ML-DFT-r2SCAN predicts that CGaNbTi in P-3m1, #164 has a bulk modulus K of 170 GPa.
ML-DFT-r2SCAN predicts that CrCo5Ga4 in P4/mmm has a bulk modulus K of 181 GPa.
ML-DFT-r2SCAN predicts that Li2Pt2Y in P4/nmm, #129 has a bulk modulus K of 87 GPa.
ML-DFT-r2SCAN gives Y4Co5Ru in C2 a bulk modulus K of 93 GPa.
ML-DFT-r2SCAN gives Hf3KN16ScZr8 in R-3m, #166 a bulk modulus K of 80 GPa.
ML-DFT-r2SCAN predicts that Gd2Mg2O5 in R-3m, #166 has a bulk modulus K of 135 GPa.
ML-DFT-r2SCAN gives Cr3O12W in Cmc21, #36 a bulk modulus K of 20.4 GPa.
ML-DFT-r2SCAN predicts that CaPPt5 in P4/mmm, #123 has a bulk modulus K of 190 GPa.
ML-DFT-r2SCAN predicts that CuIn3Sc4 in P4/mmm, #123 has a bulk modulus K of 77 GPa.
ML-DFT-r2SCAN predicts that GaIr2Sc3 in P4/mmm, #123 has a bulk modulus K of 134 GPa.
ML-DFT-r2SCAN gives Cu3IrSc2Te9V4 in Fmmm, #69 a bulk modulus K of 65 GPa.
ML-DFT-r2SCAN gives SrMg2Si2O7 in Pnma a bulk modulus K of 78 GPa.